Output of a DFT surrogate for known or invented materials

ML-r2SCAN run on Al2 B2 Ge2 In4 La1 Y1 (space group Pmm2, no. 25) finished: bulk elastic modulus = 71 GPa
ML-r2SCAN run on Ca2LaTa2O2F13 (space group Cm) finished: bulk elastic modulus = 65 GPa
ML-r2SCAN run on Na3Fe3Cr2O12 (space group Ia-3d) finished: bulk elastic modulus = 88 GPa
ML-r2SCAN run on Ti18Al6Fe4Co2Cu3 (space group R3m) finished: bulk elastic modulus = 135 GPa
ML-r2SCAN run on Al16 Ba7 O32 Pt1 (space group P1, no. 1) finished: bulk elastic modulus = 88 GPa
ML-r2SCAN+U run on MnC2O4·3H2O (space group Pcca) finished: bulk elastic modulus = 31.8 GPa
ML-r2SCAN+rVV10 run on Cs2ScAlTe4 (space group C2) finished: bulk elastic modulus = 14.9 GPa
ML-r2SCAN run on Al1 Pt2 Rh1 (space group Pnma, no. 62) finished: bulk elastic modulus = 234 GPa